ML-r2SCAN+rVV10 gives V_Y^0 in Y2Ag4Sn2Sb4As2Se11 in P2/m (Y-rich regime) a ΔE_f of 5.81 eV.
ML-r²SCAN gives V_Se^0 in Se4Si23 in Pm-3n (Se-rich regime) a ΔE_f of 2.79 eV.